crystal	space group	case	method	result
rhombohedral Cu₂PdSb₂	R32, no. 155	(01-18)-oriented surface	ML-r2SCAN+rVV10	E_surf 0.9 J m-2
film of SrCuAs (10-10) on Y₂O₃ (110)	-	-	ML-r2SCAN+rVV10 with HSE06 band edges	valence band offset (film relative to the substrate) 3.9 eV
orthorhombic Na₂CdAsO₃N	Pmn2₁, no. 31	-	an ML model of a calculation of effective masses (r2SCAN on HSE06's structure, without spin-orbit coupling)	direction-averaged hole mass 5 m_0
Ho3PrO6	R-3	-	ML-r2SCAN	high-frequency dielectric constant ε_∞ 3.8